Estimates for ideal, clean interfaces

ML-predicted r2SCAN+rVV10 gives P63/mmc NiSb(0001) on Im-3m W(111) a work of separation of 4.26 J/m².

ML-predicted r2SCAN+rVV10 predicts that an antiperovskite Ti3AlN(110)/orthorhombic Sr2SnS4(010) stack (remark: this method failed a lab check: work of separation) has a work of separation of 2.52 J/m².

ML-predicted r2SCAN+rVV10 predicts that a tetragonal CrO2(100)/tetragonal Sr2Nb5O9(001) stack has a work of separation of 2.36 J/m².

ML-predicted r2SCAN+rVV10 predicts that Cu(111) on Zr-ended SrZrO3(101) (orthorhombic perovskite structure) (remark: this method failed a lab check: a work of adhesion's change between two substrates) has a work of separation of 1.21 J/m².

ML-predicted r2SCAN+rVV10 gives a monoclinic Pt3Si(10-1)/cubic Na2S(110) stack (remark: this method failed a lab check: work of separation) a work of separation of 1.37 J/m².

ML-predicted r2SCAN+rVV10 gives a monoclinic NbSe3(10-1)/tetragonal CuInS2(101) stack (remark: this method failed a lab check: work of separation) a work of separation of 0.33 J/m².

ML-predicted r2SCAN+rVV10 predicts that a marcasite-type NiSb2(010)/tetragonal FePt(101) stack has a work of separation of 1.9 J/m².

ML-predicted r2SCAN+rVV10 gives a hexagonal Nb2GaC(10-10)/hexagonal ZnO(10-10) stack (remark: this method failed a lab check: work of separation) a work of separation of 1.41 J/m².

ML-predicted r2SCAN+rVV10 predicts that Fm-3m MgO(100) on P42/nmc ZrO2(001) has a work of separation of 0.7 J/m².

ML-predicted r2SCAN+rVV10 gives a film of Ni(001) on TaN-terminated Ta2N(−12−11) (ε-Fe2N structure) (remark: this method has passed no lab check, and failed one on pairs that react) a work of separation of 4.78 J/m².

ML-predicted r2SCAN+rVV10 predicts that a film of Ru(0001) on Sc-terminated ScB2(11−21) (aluminium diboride structure) (remark: this method has passed no lab check, and failed one on pairs that react) has a work of separation of 3.22 J/m².

ML-predicted r2SCAN+rVV10 gives an orthorhombic BaPd(010)/cubic RuSi(110) stack (remark: this method failed a lab check: work of separation) a work of separation of 2.03 J/m².

ML-predicted r2SCAN+rVV10 gives a hexagonal TaSi2(0001)/hcp Er(0001) stack a work of separation of 3.47 J/m².

ML-predicted r2SCAN+rVV10 gives a cubic SrO(100)/tetragonal Cu2S(102) stack a work of separation of 0.96 J/m².

ML-predicted r2SCAN+rVV10 gives a cubic SrMg(100)/monoclinic Ni5Ge3(100) stack a work of separation of 2.69 J/m².

ML-predicted r2SCAN+rVV10 gives a cubic HoTe(100)/cubic VN(100) stack a work of separation of 1.18 J/m².

ML-predicted r2SCAN+rVV10 gives an antiperovskite Ti3AlN(110)/cubic YH2(110) stack a work of separation of 2.35 J/m².

ML-predicted r2SCAN+rVV10 predicts that a tetragonal V5Si3(100)/cubic TlBr(110) stack (remark: this method failed a lab check: work of separation) has a work of separation of 1.56 J/m².

ML-predicted r2SCAN+rVV10 predicts that an orthorhombic Ru2Si(001)/TiSi2(021) [Cmcm] stack has a work of separation of 4.23 J/m².

ML-predicted r2SCAN+rVV10 predicts that a β-Mo2N(100)/L12 ThRh3(110) stack has a work of separation of 3.97 J/m².

ML-predicted r2SCAN+rVV10 predicts that a B2 ErMg(111)/cubic Na2S(111) stack (remark: this method failed a lab check: work of separation) has a work of separation of 0.71 J/m².

ML-predicted r2SCAN+rVV10 predicts that a monoclinic Co2Al9(001)/cubic LaSe(100) stack has a work of separation of 1.69 J/m².

ML-predicted r2SCAN+rVV10 predicts that a monoclinic TiO(001)/CsCl-type TmTl(100) stack has a work of separation of 2.93 J/m².

ML-predicted r2SCAN+rVV10 predicts that a cubic CoSi(110)/tetragonal TaO2(100) stack has a work of separation of 1.21 J/m².

ML-predicted r2SCAN+rVV10 predicts that Pm-3m FeRh(110) on Pnma PtSi(101) has a work of separation of 3.27 J/m².

ML-predicted r2SCAN+rVV10 predicts that a film of Tl(0001) on WC-terminated W2C(110) (ζ-Fe2N structure) (remark: this method has passed no lab check, and failed one on pairs that react) has a work of separation of 1.73 J/m².

ML-predicted r2SCAN+rVV10 predicts that a fcc Ag(100)/orthorhombic Sb2Se3(100) stack (remark: this method failed a lab check: work of separation) has a work of separation of 0.68 J/m².

ML-predicted r2SCAN+rVV10 predicts that a triclinic Fe3Al2Si3(001)/rock-salt NaI(100) stack has a work of separation of 0.58 J/m².

ML-predicted r2SCAN+rVV10 predicts that a rhombohedral CaGa2As2(10-14)/cubic Si(100) stack has a work of separation of 1.29 J/m².

ML-predicted r2SCAN+rVV10 gives a cubic ZrRh3(111)/cubic ScAl3(100) stack a work of separation of 4.42 J/m².

ML-predicted r2SCAN+rVV10 predicts that Pm-3m K3OI(100) on I-43d Sc4C3(100) has a work of separation of 1.95 J/m².

ML-predicted r2SCAN+rVV10 gives a η′-Cu6Sn5(100)/cubic Pd3Sn(100) stack a work of separation of 2.98 J/m².